compound	symmetry	theory	centre of the most intense infrared absorption band [cm^-1]
Ge2SbSe3S	Cc, monoclinic	ML-r2SCAN+rVV10 and r2SCAN	198
Au2ZnSiTe3S	Cm, monoclinic	ML-r2SCAN	426
scandium niobium iridium antimonide ScNbIr2Sb2	Pmn21, orthorhombic	ML-r2SCAN	224
Ba8LiTc4Ag3O24	P21/c, monoclinic	ML-r2SCAN	547
magnesium lead oxide MgPb2O5	Pmmn, orthorhombic	ML-PBEsol+U	408
Ba8Zr2SbAs7	P-1, triclinic	ML-r2SCAN	213
Bi3AsP2Se9	Pnma, orthorhombic	ML-r2SCAN+rVV10 and r2SCAN	328
Ra6Cd7H26	Immm	ML-r2SCAN	624
CaGeSiS4	P21/m, monoclinic	ML-r2SCAN+rVV10 and r2SCAN	503
SrAg2MnV2O8	P-3	ML-r2SCAN+U and HSE06	779
Sr4HfTh12Mn12Si3O48	P21	ML-r2SCAN+U and HSE06	484
GePo3O8	Ia-3, cubic	ML-r2SCAN	354